Surrogate-model predictions

At the ML-HSE06 level, the Ga-on-B substitution in the first coordination shell of the Si-on-N substitution in c-BN (remark: shallow levels aren't counted) shows a thermodynamic charge transition level (0/-1) from the valence band of 2.47 eV.
According to ML-predicted HSE06, Ca on Zr's site next to Ti on Hf's site in Hf0.5Zr0.5O2 in hafnia's polar orthorhombic form, with Hf and Zr in alternate (001) planes has a pair binding energy (Ca_Zr(0) + Ti_Hf(0) → Ca_Zr–Ti_Hf(0)) of 0.46 eV.
At the estimated HSE06 level, interstitial W diffusion in Al2O3 in R-3c (corundum, charge +6) shows a migration barrier of 4.99 eV.
According to surrogate HSE06, Au interstitial with charge -1 in Cu2O in Pn-3m (cuprite) has a hopping barrier for long-range diffusion of 0.47 eV.
According to surrogate HSE06, a single Li interstitial with interstitial N as its nearest neighbour in rutile GeO2 in P42/mnm has a neutral binding energy of 2.35 eV.
According to estimated r2SCAN, the Nb_Ir-V_Ir pair in Ir in Fm-3m (fcc) has a migration barrier of 2.47 eV.
According to estimated r2SCAN, I on Ta moving with a neighbouring V_Ta in bcc Ta has a migration barrier of 1.22 eV.
At the ML-HSE06 level, a complex of a Be atom at an interstitial site and a Cu interstitial in monoclinic ZrO2 (remark: shallow levels aren't counted) shows a transition level above valence band (+3/+1) of 3.95 eV.
At the ML-estimated HSE06 level, a single C atom replacing Hf and the Lu_Hf substitutional defect on neighbouring sites in baddeleyite-type HfO2 shows a Fermi-level-dependent binding energy at the conduction band's bottom of -0.49 eV.
At the ML-HSE06 level, Ag in place of one In atom paired with C replacing a P atom in zinc-blende InP in F-43m (remark: shallow levels aren't counted) shows a (-2/-3) level measured from the valence band maximum of 1.18 eV.
According to ML-estimated HSE06, the C_i defect paired with Ta substituting for Al at nearest-neighbour distance in rhombohedral LaAlO3 has a binding energy (Fermi level at mid-gap) of 0.21 eV.
At the ML-HSE06 level, Cu replacing a Ga atom next to a Mn_i interstitial in zinc-blende GaAs shows a binding energy (positive if they attract) (Cu_Ga(-2) + Mn_i(+1) → Cu_Ga–Mn_i(-1)) of 1.07 eV.
At the surrogate HSE06 level, the B_Al substitutional defect paired with Si on the As sublattice at nearest-neighbour distance in zinc-blende AlAs shows an association energy for B_Al(0) + Si_As(-1) → B_Al–Si_As(-1) of 0.2 eV.
According to ML-estimated HSE06, the Mo_Ga-Y_Ga pair in wurtzite GaN (remark: shallow levels aren't counted) has a E(+1/0) − E_VBM of 2.52 eV.
At the ML-predicted r2SCAN level, Nb_i with charge +3 in SrTiO3 in I4/mcm (tetragonal) shows a diffusion barrier of 2.18 eV.
According to estimated HSE06, As at a W site next to N substituting for S in 2H-WS2 has a fixed-charge binding energy (q = -1) of 0.06 eV.